Sc6WO12 [No. 148], neutral scandium vacancy (V_Sc), Sc-rich; ML-r2SCAN meta-GGA; change of net moment: 1.00 μB
Sc2Ti9Te2Se18 [P-3m1], neutral Te vacancy, Te-rich; ML-r2SCAN meta-GGA; change of net moment: 0.01 μB